Output of a DFT surrogate for materials that may not exist.

| Crystal | Symmetry | System | Theory | Remark | Result |
|---|---|---|---|---|---|
| Sc4Rh2PtMg | C2, No. 5 | - | ML-DFT-r2SCAN | - | formation enthalpy -0.86 eV/atom |
| Ba3ZnTe2S3(10-10) surface | P6_3/m, No. 176 | - | ML-DFT-r2SCAN | - | IP 3.70 eV |
| KNaNbOF5 | P4/nmm, No. 129 | - | ML-DFT-r2SCAN | - | formation enthalpy -3.25 eV/atom |
| FeC2N4H2 | Pnnm, No. 58 | - | ML-r²SCAN+rVV10 | - | electron effective mass m* 2.27 m_e |
| P63/mmc MoS2(0001) on P21/c La2SiO5(010) | - | - | ML-r²SCAN+rVV10 | this method failed a lab check | W_sep 0.35 J/m² |
| Zn4TeS3 | P-43m, No. 215 | sulfur hopping between interstitial positions, path: the easiest | ML-HSE06 on a learned potential's paths | - | migration barrier 0.61 eV |
| BrAgSi | Pnma | (112) surface | ML-DFT-r2SCAN | - | OOH adsorption energy (r2SCAN) 3.27 eV |
| AlCu2(10-10) surface | P6_3/mmc, No. 194 | - | an ML model of the study of adsorption in HSE06 (starting from r²SCAN's structures) | - | ΔE_ads(OH) at the HSE06 level -1.14 eV |
| Co2FeBi | P4/mmm | - | ML-DFT-r2SCAN | - | incompressibility 103 GPa |
| KNiAs2 | Amm2, No. 38 | - | ML-r²SCAN+rVV10 | - | incompressibility 46.8 GPa |
| SiO2/HfO2 (amorphous, oxide dipole layer with Ta/La = 75/25) | - | - | ML-DFT-r2SCAN | a learned potential made the glass; this method failed a lab check; the HfO2 is largely crystalline | gate threshold voltage shift -0.264 V |
| a-AlSiTiOx (Al:Si:Ti = 46:46:8) | - | - | ML-DFT-r2SCAN | a learned potential made the glass | energy of formation -3.01 eV/atom |
| a-Ga–Si–Te–Se (25 at.% Ga, 5 at.% Si, 64 at.% Te and 6 at.% Se) | - | - | an ML model of a learned potential | - | specific mass 5.06 g/cm3 |
| Y2Pd4AlGe3 | P-4m2, No. 115 | - | ML-DFT-r2SCAN | - | incompressibility 126 GPa |
| Mg2IrAg | Fm-3m, No. 225 | - | ML-DFT-r2SCAN | - | modulus of rigidity 40.2 GPa |
| NiSnF6(0001) surface | R-3, No. 148 | from the bulk band edges | ML-DFT-HSE06 | - | IP 11.12 eV |
| GeSbTe2I | R-3m, No. 166 | - | ML-r²SCAN+rVV10 | - | effective mass (holes) 0.301 m_e |
| Tl(0001) on MgF2(100) (rutile structure) | - | - | ML-r²SCAN+rVV10 with HSE06 band edges | - | Schottky barrier height for electrons 1.61 eV |
| V3Ge/4H-SiC(000-1) metal-semiconductor junction | - | - | ML-DFT-r2SCAN | - | interface energy E_int 1.85 J/m² |
| Nb2GaC(0001) on top of hexagonal CdSe(10-10) | - | - | ML-r²SCAN+rVV10 with HSE06 band edges | this method failed a lab check | Schottky barrier height for electrons -0.11 eV |
| Er3Si5 on c-BN(110) | - | - | ML-DFT-r2SCAN | - | interface energy E_int 2.72 J/m² |
| ThNbN3(100) surface | Cmcm, No. 63 | from the bulk band edges | ML-DFT-HSE06 | - | IP 4.47 eV |
| SrRhIr | Imma, No. 74 | - | ML-r²SCAN+rVV10 | - | formation enthalpy -0.34 eV/atom |
| Ge3Tl on amorphous HfSiO4 | - | - | ML-DFT-r2SCAN | a learned potential made the glass; this method failed a lab check | effective work function of the metal on the dielectric 4.22 eV |
| FrTaGaCuAgF12 | P21/c | interstitial F | ML-r²SCAN with HSE06 band edges | further charges may be stable | (+/0) charge transition level above the VBM 0.71 eV |
| rhombohedral BaTiO3(11-20) on KZnF3(110) | - | - | ML-r²SCAN+rVV10 with HSE06 band edges | - | VBM of the film relative to the substrate 1.57 eV |
| Zr2Ni(111) surface | Fmmm, No. 69 | - | ML-DFT-r2SCAN | - | surface energy 1.87 J/m² |
| bct In | - | Sn as a dilute alloying solute | ML-DFT-r2SCAN | - | dissolution energy from the elemental solute 0.41 eV |
| P63/mmc MnTe(10-12) on F-43m AlSb(110) | - | - | ML-r²SCAN+rVV10 with HSE06 band edges | - | VBM of the film relative to the substrate 0.05 eV |
| Zr2Ni/AlGaSb2(001) metal-semiconductor junction | - | - | ML-DFT-r2SCAN | - | interface energy E_int -0.07 J/m² |
| Rh2P(110) grown on Bi2Al4O9(010) | - | - | ML-r²SCAN+rVV10 | this method failed a lab check | W_sep 0.67 J/m² |
| BaAuAl11 | C2/m | - | ML-DFT-r2SCAN | - | plasma energy ħω_p 6.24 eV |